Estimates, from a fitted model

Columns: ML-estimated elastic stiffness constant C13 [gigapascals]; ML-estimated volume per atom [Å³]; ML-estimated compression modulus [GPa]; ML-estimated Debye temperature θ_D [K]; ML-estimated coefficient of linear thermal expansion [10⁻⁶/K]
Sm(KO)₃: 28.8 20 47.3 299 20.2
NbCo₇: 133 11.8 193 456 10.6
AlO (P63/mmc): 55 12.1 123 665 7.9
Fe₃As: 85 12.5 121 320 12.9
Fe₀.₉₈Mg₀.₀₂CO₃: 77 9.8 118 520 11.7
Mn₀.₈₂Sn₃.₁₈: 27.5 23 57 226 20.2